Predictions of a model fitted to DFT for materials that may not exist (not calculations).

ML-r²SCAN gives La2ReO5 (I4/m) (at 300 K) an isotopically pure lattice thermal conductivity of 6.1 W/(m K). ML-r2SCAN+rVV10 gives the Ta-terminated ε-Fe2N-type Ta2N (0001)–Ta (110) interface (remark: this method failed a lab check) a work of separation of 5.86 J/m². ML-HSE06 + SOC predicts that the GaAs/In0.1875Ga0.8125As0.75P0.25 heterojunction, (001) orientation, at the in-plane lattice constant of AlAs0.5625P0.4375 (remark: this method failed a lab check) has an electron barrier from the first layer into the second of -0.07 eV. ML-r2SCAN+rVV10 gives Ir2P (100)/Yb (100) (remark: this method failed a lab check) a work of separation of 4.33 J/m². ML-HSE06 gives C10H16O4 (P21) an electronic permittivity of 2.37. an ML model of a dielectric-dependent hybrid + SOC gives the β-Al0.75In0.25GaO3/β-Al1.25In0.25Ga0.5O3 heterojunction, (−201) orientation, at the in-plane lattice constant of β-Al0.25Ga1.75O3 (remark: this method failed a lab check) an electron barrier from the first layer into the second of 0.26 eV. ML-r²SCAN gives the (10-11) surface of Ga1 Gd4 S3 (P6_3/mmc, no. 194) a surface energy of 1.00 J/m². ML-r²SCAN gives the (100) surface of cubic double perovskite NaBa2OsO6 a work function of 2.63 eV. ML-r2SCAN+rVV10 with HSE06 band edges gives the Ni (111)/1L Bi2Te3 contact (remark: this method failed a lab check) an electron barrier of -0.73 eV. ML-r2SCAN+rVV10 with HSE06 band edges predicts that a NdOBr (001)/SrSe (100) junction (remark: 4f levels left out) has a valence offset (film less substrate) of -2.77 eV. ML-r²SCAN predicts that the (110) surface of Ga4 Sc1 V2 (I4/mmm, no. 139) has a surface energy of 1.64 J/m². ML-r²SCAN predicts that the amorphous SiO2/HfO2 interface modified by an oxide layer of 75 at.% Y and 25 at.% Sr on a cation basis (remark: a learned potential made the glass; this method failed a lab check; the HfO2 is largely crystalline) has a threshold shift of -0.636 V.